# Predictions of a model fitted to DFT for materials that may not exist

[ML-r²SCAN+rVV10] amorphous La67Hf29Zr4 oxide (remark: a learned potential made the glass): material density = 7.1 g/cc